Machine-learning estimates, not calculations

estimated r²SCAN+rVV10 run on Li2S(110) covered by RuSe2(100) finished: work of separation = 0.55 J/m²
estimated r²SCAN+rVV10 run on Pm-3m Cu3Au(100) on Pm-3m SrHg(100) finished: work of separation = 2.24 J/m²
estimated r²SCAN+rVV10 run on Ti(0001) bonded to Ga2O3(11−20) (corundum structure) (remark: this method failed a lab check: a work of adhesion's change between two substrates) finished: work of separation = 4.76 J/m²
estimated r²SCAN+rVV10 run on LaMg(111) covered by Sr2Ru3O10(100) finished: work of separation = 4.2 J/m²
estimated r²SCAN+rVV10 run on Cu6Sn5(001) covered by ZrSiS(001) finished: work of separation = 0.88 J/m²
estimated r²SCAN+rVV10 run on Fddd TiSi2(001) on I4/mmm La2O2Te(103) (remark: this method failed a lab check: work of separation) finished: work of separation = 1.3 J/m²
estimated r²SCAN+rVV10 run on Cmcm ZrSi(001) on Cmcm Ta3N5(001) (remark: this method failed a lab check: work of separation) finished: work of separation = 3.28 J/m²
estimated r²SCAN+rVV10 run on V2GaC(0001) covered by Na(100) finished: work of separation = 1.4 J/m²
estimated r²SCAN+rVV10 run on monoclinic Al2O3(100) covered by Cr2AlC(0001) (remark: this method failed a lab check: work of separation) finished: work of separation = 0.95 J/m²
estimated r²SCAN+rVV10 run on CoF2(100) covered by YAg(100) (remark: this method failed a lab check: work of separation) finished: work of separation = 3.18 J/m²
estimated r²SCAN+rVV10 run on BeS(111)A covered by NiAs(10-11) (remark: this method failed a lab check: work of separation) finished: work of separation = 1.19 J/m²
estimated r²SCAN+rVV10 run on ZrGeO4(112) covered by CuAu(110) (remark: this method failed a lab check: work of separation) finished: work of separation = 1.31 J/m²
estimated r²SCAN+rVV10 run on cubic C(111) covered by TiB2(10-12) (remark: this method failed a lab check: work of separation) finished: work of separation = 5.47 J/m²
estimated r²SCAN+rVV10 run on SrCuAs(10-12) covered by ErSb(100) (remark: this method failed a lab check: work of separation) finished: work of separation = 1.11 J/m²
estimated r²SCAN+rVV10 run on I4/mmm TiAl3(101) on Fm-3m ThN(100) finished: work of separation = 2.33 J/m²
estimated r²SCAN+rVV10 run on MnAs(10-10) covered by Hf(0001) finished: work of separation = 3.02 J/m²
estimated r²SCAN+rVV10 run on LuTaO4(010) covered by Ca2AsI(10-11) finished: work of separation = 0.49 J/m²
estimated r²SCAN+rVV10 run on PtCoO2(01-12) covered by TmTl(100) finished: work of separation = 4.03 J/m²
estimated r²SCAN+rVV10 run on ScNi2(100) covered by ScB2(10-11) finished: work of separation = 3.47 J/m²
estimated r²SCAN+rVV10 run on Cmcm ZrSi2(021) on P63/mmc Ru(10-10) finished: work of separation = 4.6 J/m²
estimated r²SCAN+rVV10 run on PdGe(111) covered by TiN(100) finished: work of separation = 1.5 J/m²
estimated r²SCAN+rVV10 run on AlF3(0001) covered by CuAl2(110) (remark: this method failed a lab check: work of separation) finished: work of separation = 0.55 J/m²
estimated r²SCAN+rVV10 run on Co(0001) bonded to MoO2(−101) (tugarinovite structure) (remark: this method has passed no lab check, and failed one on pairs that react) finished: work of separation = 1.96 J/m²
estimated r²SCAN+rVV10 run on La2Si2O7(011) covered by NdPt2(110) (remark: this method failed a lab check: work of separation) finished: work of separation = 1.65 J/m²
estimated r²SCAN+rVV10 run on TaS3(10-2) covered by Mo(110) finished: work of separation = 2.51 J/m²
estimated r²SCAN+rVV10 run on CuAlS2(110) covered by TaB(010) (remark: this method failed a lab check: work of separation) finished: work of separation = 2.47 J/m²
estimated r²SCAN+rVV10 run on BiAlO3(11-20) covered by Ir(110) (remark: this method failed a lab check: work of separation) finished: work of separation = 2.28 J/m²
estimated r²SCAN+rVV10 run on rhombohedral Ga2O3(01-12) covered by t-ZrO2(100) finished: work of separation = 2 J/m²
estimated r²SCAN+rVV10 run on AgGaS2(101) covered by hexagonal GaN(10-10) finished: work of separation = 1.26 J/m²
estimated r²SCAN+rVV10 run on Ce(001) bonded to Si-terminated Ti3SiC2(0001) (312 MAX structure) (remark: this method has passed no lab check, and failed one on pairs that react) finished: work of separation = 3.42 J/m²
estimated r²SCAN+rVV10 run on I-4 ZnGa2Se4(001) on F-43m GaP(100) finished: work of separation = 1.59 J/m²
estimated r²SCAN+rVV10 run on Pm-3m NdZn(110) on P-4m2 CdZnTe2(100) [zincblende (110)] (remark: this method failed a lab check: work of separation) finished: work of separation = 1.43 J/m²